Estimates, from a fitted model

Columns: ML-estimated longitudinal wave velocity [km/s]; ML-estimated volume per atom [Å³]; ML-estimated thermal conductivity [W/(m K)]; ML-estimated melting temperature T_m [kelvin]
KCeNO = 5.2, 17.33, 4.32, 1631
LiTl6Hg2Te3I21 = 2.0, 39.9, 0.247, 570
KMg2Br5 = 2.9, 30.2, 0.94, 790
Te3GeFe = 2.9, 27.0, 1.66, 883
TiPdIn = 4.7, 17.41, 9.7, 1416
I4_1/amd LuNbS4 = 4.5, 21.9, 2.28, 1659
Ba3Al3AsN4 = 4.9, 18.92, 2.03, 1746
As5Ga2S2 = 3.9, 23.1, 3.51, 1010
As4Be2GeSn = 5.2, 20.7, 13.6, 1290
MgCdSi2P4 = 6.4, 20.8, 10.6, 1511
Fm-3m K0.9Na0.1F = 4.6, 18.60, 3.37, 1042
Nb0.05Ti0.95 = 5.8, 17.60, 15.4, 1728
Ba3S = 2.4, 51.7, 7.1, 1153
ZrFeCl = 5.0, 17.95, 5.0, 1435
Sr0.7Ca0.3Cl2 = 4.3, 27.5, 1.28, 1035
Mg2PdO4 = 7.1, 10.75, 8.2, 1802
CaMgGe2O6 = 6.6, 11.73, 5.4, 1675
F2 = 2.5, 15.15, 2.33, 78.0
Cu0.9Ag0.1InTe2 = 3.5, 29.9, 2.77, 1028
CoVAu = 4.7, 13.65, 12.6, 1517
ZrSbRu = 5.1, 19.63, 9.3, 1964
Yb2TiMo2 = 3.7, 21.3, 13.1, 1344
Mn0.74Fe0.18Mg0.0776Zn0.0024Al1.99O4 = 9, 9.94, 7.0, 1976
Tl3SbSe4 = 2.1, 29.7, 0.360, 675